Estimates, from a fitted model

Columns: ML-estimated static dielectric constant; ML-estimated shear modulus [GPa]
C<sub>3</sub>H<sub>6</sub>Sb<sub>4</sub>O<sub>3</sub>, 6.9 9
Sr<sub>3</sub>La<sub>2</sub>GeRh<sub>2</sub>O<sub>7</sub>, 21.6 49
NaNiVO<sub>4</sub>, 8.1 44
trigonal MoO<sub>9</sub>Sc<sub>2</sub>Sr<sub>3</sub> (P-3m1, no. 164), 44.9 80
Ba<sub>4</sub>Nb<sub>2</sub>O<sub>9</sub>, 15.6 32
SrNi3Si4O12, 7.4 66
K2Zn2O3, 9.4 27
cubic Y<sub>0.96</sub>In<sub>1.04</sub>O<sub>3</sub> (Ia-3, no. 206), 11.9 64
Hf<sub>3</sub>PtO<sub>8</sub>, 17.7 90
PrGdO3, 25.7 66
Li<sub>3</sub>H<sub>5</sub>Se<sub>4</sub>O<sub>16</sub>, 5.7 15
Sr<sub>5</sub>Ta<sub>3.73</sub>Nb<sub>0.27</sub>O<sub>15</sub>, 34.7 65
Ba<sub>0.87</sub>Ca<sub>0.13</sub>ZrO<sub>3</sub>, 53 100
orthorhombic Cu<sub>2</sub>MgO<sub>4</sub> (Pnma, no. 62), 11.6 62
DyZrTaO<sub>6</sub>, 25.4 90
cubic CoSb<sub>2</sub>Te<sub>4</sub> (Fd-3m, no. 227), 52 16